| Crystal | Method | Remark | Unrelaxed Wad [J/m²] |
|---|---|---|---|
| Sn3V gate electrode on amorphous Al2O3 | ML-r2SCAN | a learned potential made the glass | 0.46 |